These calculated values have been blurred a little, so none is exact

approximate HSE06 run on monoclinic HfO2 [P21/c], Sn_Hf-O_i pair finished: transition level above valence band (0/-2) = 2.52 eV
approximate HSE06 run on c-Si, single C interstitial adjacent to the Al_Si substitutional defect (remark: Al_Si–C_i can rearrange into a lower defect) finished: binding energy (positive if they attract) (between neutral defects) = 1.54 eV
approximate HSE06 run on α-Al2O3, extra, interstitial oxygen atom next to an oxygen atom at an interstitial site finished: binding energy (positive if they attract) (O_i(0) + O_i(0) → O_i–O_i(0)) = 0.67 eV
approximate HSE06 run on 4H-SiC, Mg replacing a Si atom beside B at a Si site (remark: B_Si–Mg_Si can rearrange into a lower defect) finished: stabilization energy of the pair in B_Si(-1) + Mg_Si(-2) → B_Si–Mg_Si(-3) = -0.94 eV
approximate HSE06 run on wurtzite GaN, nearest-neighbor pair of Ca replacing a Ga atom and Al replacing a Ga atom finished: thermodynamic charge transition level (0/-1) from the valence band = 0.56 eV